Surrogate-model predictions

At the surrogate r2SCAN+rVV10 level, a Cr2AlC(10-10)/ilmenite-type CaSnO3(01-12) junction (remark: this method failed a lab check: work of separation) shows a work of interfacial separation of 1.33 J/m2. At the surrogate r2SCAN+rVV10 level, a Li2CeN2(0001)/NaI(100) junction shows a work of interfacial separation of 0.27 J/m2. At the surrogate r2SCAN+rVV10 level, an Ir(110)/tetragonal BaTiO3(100) junction (remark: this method failed a lab check: work of separation) shows a work of interfacial separation of 2.23 J/m2. At the surrogate r2SCAN+rVV10 level, a ZrW2(111)/HoMg(110) junction shows a work of interfacial separation of 3.47 J/m2.